Mg8UO4(SO4)7 (No. 35)
functional: ML-GW (G0W0@r2SCAN)
estimated energy band gap: 5.8 eV

GdBi3O6 (No. 7)
functional: ML-HSE06
estimated energy band gap: 3.2 eV

Ag2W2O7 (No. 138)
functional: ML-HSE06
estimated energy band gap: 2.8 eV

BaPdZrS3 (No. 140)
functional: ML-HSE06
estimated energy band gap: 0.3 eV

Ho2Hg7Bi7S3Br7O26 (P3)
functional: ML-HSE06
remark: 4f levels left out
estimated energy band gap: 2.9 eV

GdTaO4 (No. 109)
functional: ML-G0W0 with spin-orbit coupling
estimated energy band gap: 5.4 eV

CaMgO2 (No. 166)
functional: ML-HSE06
estimated energy band gap: 6.0 eV

TmSc3O6 (No. 24)
functional: ML-HSE06
remark: 4f levels left out
estimated energy band gap: 5.7 eV